compound & space group & system & functional & remark & result \\
\hline
interface of Si1−xGex (x = 0.90625) with In0.375Al0.5Ga0.125As grown on GaAs(110) & - & - & ML-HSE06 + spin-orbit coupling & this method failed a lab check & electron barrier from the first layer into the second 0.13 eV \\
Co-doped Mo at 750 K & - & - & ML-r²SCAN & - & free energy of segregation to grain boundaries -1.03 eV \\
interface of ZnS1−xTex (x = 0.1875) with AlAs1−xSbx (x = 0.375) grown on InP(110) & - & - & ML-HSE06 + spin-orbit coupling & this method failed a lab check & electron barrier from the first layer into the second 0.63 eV \\
Fm-3m Ni(100) on P-421m BaSe3(100) & - & - & ML-r2SCAN+rVV10 & this method failed a lab check & work of separation 2.69 J/m² \\
CuPuTe2 & P-3m1 & - & ML-r²SCAN & - & bulk modulus 54 GPa \\
CsPb4Se5 & C2/m & - & ML-r2SCAN+rVV10 & - & bulk modulus 37.8 GPa \\
CeNi2Zn2 & R-3m & - & ML-r²SCAN & - & bulk modulus 100 GPa \\
SrHfN2 & P4/nmm & - & ML-GGA-PBEsol & - & predicted band gap 1.52 eV \\
Rb5CuAs2 & R-3m & - & ML-r2SCAN+rVV10 & - & predicted band gap 0.87 eV \\
amorphous Cu53Si33P14 & - & - & ML-r²SCAN & a learned potential made the glass & formation energy 0.12 eV/atom \\
amorphous As34Sb31Se20S15 & - & - & an ML model of a learned potential & - & density 4.82 g/cm³ \\
InAs(110) with a ScRe2 overlayer & - & - & ML-r²SCAN & - & interface energy 0.29 J/m² \\
La3Al4Fe11Co10 & R-3m & - & ML-r²SCAN & - & bulk modulus 119 GPa \\
(110)-oriented RbAu surface & Fm-3m & - & ML-r²SCAN & - & surface energy 0.15 J/m2 \\
amorphous Zr0.6Ta0.4O2.2/ML MoS2 & - & - & ML-r2SCAN with hybrid band edges & a learned potential made the glass; this method failed a lab check & electron barrier 1.48 eV \\
cubic CdSe(110) on a ferroelectric orthorhombic ZrO2(110) substrate, lattice match 2 & - & - & ML-r2SCAN+rVV10 with HSE06 band edges & - & valence offset (film less substrate) 1.97 eV \\
(11-21)-oriented RbAg2Pd3 surface & P6/mmm & - & ML-r²SCAN & - & surface energy 0.91 J/m2 \\
interface of AlxGa1−xN (x = 0.8125) with InxAl1−xN (x = 0.1875) grown on In0.25Al0.75N(10−10) & - & - & ML-HSE06 + spin-orbit coupling & this method failed a lab check & electron barrier from the first layer into the second -0.60 eV \\
amorphous Mg62As38 oxide & - & - & ML-HSE & a learned potential made the glass & predicted gap with tail states 4.63 eV \\
PtSc on amorphous HfO2 & - & - & ML-r²SCAN & a learned potential made the glass; this method failed a lab check & effective work function 3.55 eV \\
interface of Si1−xGex (x = 0.40625) with Si1−xGex (x = 0.53125) grown on GaP(001) & - & - & ML-HSE06 + spin-orbit coupling & this method failed a lab check & hole barrier from the first layer into the second -0.14 eV \\
LaMgAu2Zn2 & P-3m1 & - & ML-r²SCAN & - & formation energy -0.61 eV/atom \\
(111)-oriented Zn3Tl surface & Pm-3m & - & ML-r²SCAN & - & work function 4.05 eV \\
Cd2TeSe & P-4m2 & Cd-site vanadium & ML-HSE & further charges may be stable & transition level above valence band (+1/0) 0.81 eV \\